Mg4Bi6O12S (I-43m), temperature: 300 K
functional: ML-DFT-r2SCAN
κ-weighted median phonon speed: 1.8 km/s

RaGeTe2 (P21/c), temperature: 300 K
functional: ML-r2SCAN+rVV10
κ-weighted median phonon speed: 1.22 km/s